* ordered Cd0.5Hg0.5S (space group I-42d), cadmium antisite on the mercury site, in the growth that favours it most: ML-r2SCAN+rVV10 with HSE06 band edges (remark: further charges may be stable) defect formation energy E^f for a mid-gap Fermi level -0.06 eV
* La2Pt6Zn (space group P-3m1): ML-r²SCAN E_form -0.97 eV/atom